Rough figures, taken from calculations and perturbed at random.

The binding energy (positive if they attract) (Si_Hf(0) + O_i(+1) → Si_Hf–O_i(+1)) for the O_{i}–Si_{Hf} pair in monoclinic HfO2 (P21/c), according to approximate HSE06, is 1.66 eV.
When the S_{O}–In_{Ga} pair in beta-Ga2O3 (remark: In_Ga–S_O(+4) may not be converged; S_O(+4) may not be converged; the host may rearrange around S_O(+4)) is treated with approximate HSE06, the binding energy (positive if they attract) (In_Ga(0) + S_O(+4) → In_Ga–S_O(+4)) is about 0.2 eV.
In this work, the binding energy (positive if they attract) (Fermi level at the valence band's top) for F on O's site next to N on O's site in rutile SnO2 (P42/mnm) (remark: F_O–N_O(+6) can rearrange into a lower defect; F_O–N_O(+6) may not be converged; the host may rearrange around F_O–N_O(+6); N_O(+5) can rearrange into a lower defect; N_O(+5) may not be converged; the host may rearrange around N_O(+5)) at the approximate HSE06 level is about -1.39 eV.
Method: approximate HSE06; property: binding energy (positive if they attract) (Si_C(0) + v_C(+1) → Si_C–v_C(+1)); structure: the Vac_{C}–Si_{C} pair in 4H-SiC (P63mc) (remark: Si_C–v_C can rearrange into a lower defect); value: about 0.9 eV.
The predicted binding energy (positive if they attract) (Ge_La(+1) + H_i(+1) → Ge_La–H_i(+2)) for the H_{i}–Ge_{La} pair in hexagonal La2O3 (P-3m1), using approximate PBE0, is about 0.54 eV.
For Sr on Hf's site next to Ta on Hf's site in HfZrO4 (Pc, an ordered alloy) (remark: some electrons of Sr_Hf–Ta_Hf(-5) may be the host's own; Sr_Hf–Ta_Hf(-5) may not be converged; some electrons of Ta_Hf(-3) may be the host's own), approximate PBE0 gives the binding energy (positive if they attract) (Sr_Hf(-2) + Ta_Hf(-3) → Sr_Hf–Ta_Hf(-5)) as -0.57 eV.
The approximate HSE06 binding energy (positive if they attract) (Fermi level at the valence band's top) for Sn on Si's site next to Zr on Si's site in alpha-quartz SiO2 (P3221) is about 0.09 eV.
In this work, the binding energy (positive if they attract) (Sc_Hf(0) + Y_Zr(0) → Sc_Hf–Y_Zr(0)) for Sc on Hf's site next to Y on Zr's site in HfZrO4 (Pc, an ordered alloy) at the approximate r2SCAN level is about -0.21 eV.
Approximate HSE06 puts the binding energy (positive if they attract) (Fermi level at the valence band's top) for the Sn_{Ga}–Al_{Zn} pair in InGaZnO4 (P2/m, alloy with ordered site occupancy) at about -0.6 eV.
Result for the Si_{Hf}–Al_{Si} pair in zircon-type HfSiO4 (remark: Al_Si–Si_Hf can rearrange into a lower defect), approximate HSE06 level, binding energy (positive if they attract) (Al_Si(-1) + Si_Hf(0) → Al_Si–Si_Hf(-1)): about 1.04 eV.
